Surrogate-model predictions

## Tl (0001)/GeO2 (110) (rutile structure) interface
ML-predicted r2SCAN+rVV10 results
remark: this method failed a lab check: a work of adhesion's change between two substrates
reversible work per unit area to separate the interface into two free surfaces: 0.74 J/m2

## InSe (0001) (P6_3/mmc)/trigonal CaMg2N2 (0001) junction
ML-predicted r2SCAN+rVV10 results
work per unit area to separate the interface into two free surfaces: 0.41 J/m2

## Pm-3m TlBr(110) on Pnma NdRhO3(001)
ML-predicted r2SCAN+rVV10 results
work per unit area to separate the interface into two free surfaces: 1.04 J/m2

## Rh (111)/ReB2 (10−10) (rhenium diboride type) interface
ML-predicted r2SCAN+rVV10 results
remark: this method has passed no lab check, and failed one on pairs that react
reversible work per unit area to separate the interface into two free surfaces: 5.2 J/m2

## CuAu (101)/KCl (110) (rock salt type) interface
ML-predicted r2SCAN+rVV10 results
remark: this method failed a lab check: a work of adhesion's change between two substrates
reversible work per unit area to separate the interface into two free surfaces: 0.49 J/m2

## tetragonal PbTiO3 (100)/tetragonal Sm2O2Te (102) junction
ML-predicted r2SCAN+rVV10 results
work per unit area to separate the interface into two free surfaces: 1.72 J/m2

## bcc W (111)/trigonal IrGe4 (10-10) junction
ML-predicted r2SCAN+rVV10 results
work per unit area to separate the interface into two free surfaces: 3.82 J/m2

## orthorhombic Pd3Te2 (010)/monoclinic Pd7Se2 (001) junction
ML-predicted r2SCAN+rVV10 results
work per unit area to separate the interface into two free surfaces: 2.31 J/m2

## Pm-3m Ba3SnO(100) on Fm-3m TiN(100)
ML-predicted r2SCAN+rVV10 results
work per unit area to separate the interface into two free surfaces: 1 J/m2

## P63/mmc MoSe2(0001) on P4/nmm AgLaOS(001)
ML-predicted r2SCAN+rVV10 results
work per unit area to separate the interface into two free surfaces: 0.69 J/m2

## rhombohedral SrSn2As2 (0001)/tetragonal TiH2 (101) junction
ML-predicted r2SCAN+rVV10 results
work per unit area to separate the interface into two free surfaces: 0.7 J/m2

## hexagonal Hf5Si3 (10-10)/rhombohedral LaAlO3 (11-20) junction
ML-predicted r2SCAN+rVV10 results
remark: this method failed a lab check: work of separation
work per unit area to separate the interface into two free surfaces: 2.47 J/m2

## Fm-3m InTe(110) on P63/mmc Re(10-11)
ML-predicted r2SCAN+rVV10 results
work per unit area to separate the interface into two free surfaces: 2.48 J/m2

## cubic Mo3Ga (111)/cubic BAs (111)A junction
ML-predicted r2SCAN+rVV10 results
remark: this method failed a lab check: work of separation
work per unit area to separate the interface into two free surfaces: 3.69 J/m2

## hexagonal LaCu2 (10-10)/orthorhombic YSi (001) junction
ML-predicted r2SCAN+rVV10 results
work per unit area to separate the interface into two free surfaces: 2.7 J/m2

## Fm-3m Ca(111) on Pm-3m YPd3(111)
ML-predicted r2SCAN+rVV10 results
work per unit area to separate the interface into two free surfaces: 2.26 J/m2

## tetragonal La2Pd2O5 (100)/rhombohedral Sr2NBr (0001) junction
ML-predicted r2SCAN+rVV10 results
work per unit area to separate the interface into two free surfaces: 0.46 J/m2

## rhombohedral NdAlO3 (01-12)/orthorhombic Bi2SiO5 (100) junction
ML-predicted r2SCAN+rVV10 results
work per unit area to separate the interface into two free surfaces: 2.07 J/m2

## Pm-3m Ti3AlC(100) on I4/mmm In(110)
ML-predicted r2SCAN+rVV10 results
work per unit area to separate the interface into two free surfaces: 2.09 J/m2

## cubic Sc3InN (100)/A15 Cr3Si (100) junction
ML-predicted r2SCAN+rVV10 results
work per unit area to separate the interface into two free surfaces: 4.22 J/m2

## P43212 Y2Ge2O7(001) on R-3m SrZrN2(10-14)
ML-predicted r2SCAN+rVV10 results
work per unit area to separate the interface into two free surfaces: 1.27 J/m2

## R-3m NiCl2(0001) on Fm-3m Xe(100)
ML-predicted r2SCAN+rVV10 results
work per unit area to separate the interface into two free surfaces: 0.16 J/m2

## cubic TiC (100)/cubic VH2 (110) junction
ML-predicted r2SCAN+rVV10 results
work per unit area to separate the interface into two free surfaces: 2.55 J/m2

## pyrochlore Bi2Ir2O7 (100)/orthorhombic Gd3NbO7 (010) junction
ML-predicted r2SCAN+rVV10 results
remark: this method failed a lab check: work of separation
work per unit area to separate the interface into two free surfaces: 1.58 J/m2

## hexagonal Zn (10-10)/rhombohedral Bi (01-12) junction
ML-predicted r2SCAN+rVV10 results
work per unit area to separate the interface into two free surfaces: 0.94 J/m2

## tetragonal TiAl (001)/hexagonal SrAgP (10-10) junction
ML-predicted r2SCAN+rVV10 results
remark: this method failed a lab check: work of separation
work per unit area to separate the interface into two free surfaces: 1.62 J/m2

## Pm-3m KHgF3(110) on Pnma CaSnO3(100)
ML-predicted r2SCAN+rVV10 results
work per unit area to separate the interface into two free surfaces: 1.77 J/m2

## Cmcm TiSi2(001) on P63/mmc Sr(0001)
ML-predicted r2SCAN+rVV10 results
work per unit area to separate the interface into two free surfaces: 1.54 J/m2

## rhombohedral CuInO2 (11-20)/chalcopyrite CuBS2 (101) junction
ML-predicted r2SCAN+rVV10 results
work per unit area to separate the interface into two free surfaces: 0.97 J/m2

## hexagonal BaAg5 (10-10)/cubic HfN (100) junction
ML-predicted r2SCAN+rVV10 results
work per unit area to separate the interface into two free surfaces: 1.62 J/m2

## B2 HoRh (100)/4H-CdBr2 (0001) [4H polytype] junction
ML-predicted r2SCAN+rVV10 results
remark: this method failed a lab check: work of separation
work per unit area to separate the interface into two free surfaces: 1 J/m2

## B2 TbMg (100)/orthorhombic FeAl3Si2 (001) junction
ML-predicted r2SCAN+rVV10 results
work per unit area to separate the interface into two free surfaces: 3.15 J/m2